## ZnZr3N2 (P-3m1)
ML-r²SCAN results
reflectance (450 nm): 55.5 %